Approximate values from a learned model for possibly hypothetical materials.

ML-r2SCAN+rVV10 run on Fe(110)/HfO₂(001) (tetragonal zirconia type) (remark: this method failed a lab check) finished: work of separation = 1.8 J/m²
ML-r2SCAN+rVV10 run on amorphous P65Sn35 oxide (remark: a learned potential made the glass) finished: formation energy = -2.1 eV/atom
ML-r2SCAN+U run on ScTiWO6 [P42nm] finished: shear modulus = 101 GPa
ML-r2SCAN+rVV10 run on rhombohedral InSe(0001)/hexagonal Ru(0001) (remark: this method failed a lab check) finished: work of separation = 1.3 J/m²
ML-r²SCAN run on Cu₂TiZr(001) slab [No. 8] finished: surface energy = 1.8 J/m2
ML-r²SCAN run on a-HfO₂ with a NbSn overlayer (remark: a learned potential made the glass; this method failed a lab check) finished: effective work function = 4.3 eV
ML-r2SCAN+rVV10 run on Ni8MnO9 [P-31m] finished: estimated band gap = 1.9 eV
ML-r2SCAN+U run on Cs₂I₁₂InKU₂ [No. 14] finished: hole mass = 9 m_e
ML-r²SCAN run on Mo3Si on 4H-SiC(000-1) finished: interface energy = 2.2 J/m²
ML-RPBE run on Bi₂Rh₃S₂(403̄) slab [No. 12] finished: adsorption energy of H by RPBE = 0.1 eV
ML-r2SCAN+rVV10 run on amorphous Al₀.₈₁Ba₀.₁₂P₀.₀₇O₁.₅₁ (remark: a learned potential made the glass) finished: formation energy = -3.2 eV/atom
ML-r2SCAN with hybrid band edges run on a-Al₀.₅Si₀.₅O₁.₅N₀.₁₇/4H-SiC heterojunction (remark: a learned potential made the glass; this method failed a lab check) finished: electron barrier = 1.8 eV
ML-r2SCAN+rVV10 run on monolayer ZrS2 on Mo(100) finished: unrelaxed work of separation = 3.1 J/m²
ML-r2SCAN+rVV10 run on BaK₂O₄S₂ [No. 5] finished: shear modulus = 16 GPa
ML-r²SCAN run on LaRh₂Ti₂(001) slab [No. 139] finished: work function = 2.7 eV
ML-r2SCAN+rVV10 run on Cu(001)/MoSi-terminated A15-structured Mo₃Si(001) (remark: this method failed a lab check) finished: work of separation = 3.5 J/m²